Surrogate-model predictions

compound & method & remark & work of separation [J m⁻²] \\
\hline
V3Sn(100) [Pm-3n] covered by NbPd3(001) [I4/mmm] & ML-predicted r2SCAN+rVV10 & - & 4.13 \\
BaSrTi2O6(110) [I4mm] [perovskite (100)] covered by Ge(110) [Fd-3m] & ML-predicted r2SCAN+rVV10 & - & 0.79 \\
Cu(111) [Fm-3m] covered by MgAu(110) [Pm-3m] & ML-predicted r2SCAN+rVV10 & - & 2.53 \\
TiSi2(001) [Cmcm] covered by Hf3Al3C5(0001) [P63/mmc] & ML-predicted r2SCAN+rVV10 & - & 2.63 \\
Im-3m Mo(110) on I4/mmm Pa(110) & ML-predicted r2SCAN+rVV10 & - & 4.24 \\
FeCo(110) [Pm-3m] covered by NbB2(11-20) [P6/mmm] & ML-predicted r2SCAN+rVV10 & - & 4.34 \\
MoC(10-11) [P-6m2] covered by ScSe(100) [Fm-3m] & ML-predicted r2SCAN+rVV10 & - & 2.7 \\
K2PdCl4(001) [P4/mmm] covered by CdO(100) [Fm-3m] & ML-predicted r2SCAN+rVV10 & - & 0.24 \\
YSi2(11-20) [P6/mmm] covered by Tm(0001) [P63/mmc] & ML-predicted r2SCAN+rVV10 & - & 2.57 \\
TiSi2(010) [Cmcm] covered by Pd4S(001) [P-421c] & ML-predicted r2SCAN+rVV10 & - & 4.53 \\
SnO2(100) [P42/mnm] covered by RhSi(110) [P213] & ML-predicted r2SCAN+rVV10 & this method failed a lab check: work of separation & 2.42 \\
LaOCl(001) [P4/nmm] covered by Pr2O2Se(01-11) [P-3m1] & ML-predicted r2SCAN+rVV10 & - & 0.55 \\
Ru2Si(001) [Pnma] covered by TaSi2(10-10) [P6422] & ML-predicted r2SCAN+rVV10 & - & 4.51 \\
Cu2GeS3(010) [Cc] covered by HfC(100) [Fm-3m] & ML-predicted r2SCAN+rVV10 & this method failed a lab check: work of separation & 1.06 \\
Sr3Ti2O7(001) [I4/mmm] covered by CaMg2Sb2(0001) [P-3m1] & ML-predicted r2SCAN+rVV10 & - & 1.2 \\
BaHI(001) [P4/nmm] covered by NbGa3(001) [I4/mmm] & ML-predicted r2SCAN+rVV10 & this method failed a lab check: work of separation & 0.29 \\